crystal  space group  case  method  remark  result
crystalline HfNb/ZrO2  -  -  ML-r2SCAN meta-GGA  a learned potential made the glass; this method failed a lab check  effective work function 3.62 eV
BaMg5O6  C2/m, No. 12  fluorine at the oxygen position, optimal growth conditions for forming the defect  ML-r2SCAN with HSE06 band edges  further charges may be stable  formation energy with Fermi level in mid gap -0.51 eV
LiSrP  P63/mmc  (20-21) surface  ML-r2SCAN meta-GGA  -  ionization potential 3.25 eV
amorphous SiO2–HfO2 dielectric stack incorporating a layer of Ca–Sc–O with cation fractions of 75% Ca and 25% Sc  -  -  ML-r2SCAN meta-GGA  a learned potential made the glass; this method failed a lab check; the HfO2 is largely crystalline  threshold shift -0.694 V
ML PtS2 supported on Cu(110)  -  -  ML-r2SCAN+rVV10 with HSE06 band edges  this method failed a lab check  electron barrier 0.99 eV
kesterite SnZnCuAgSe4  -  antimony at the tin position, optimal growth conditions for forming the defect  ML-r2SCAN+rVV10 with HSE06 band edges  further charges may be stable  formation energy with Fermi level in mid gap 0.70 eV
Pb4ZrSn3O12  I4mm  Pb migration by the vacancy mechanism, charge: 2, path: the easiest  ML-r2SCAN on a learned potential's paths  -  migration barrier 3.10 eV
glassy S47Sb8Se28Si17  -  -  ML-HSE06 hybrid DFT  a learned potential made the glass  predicted gap without tail states 2.65 eV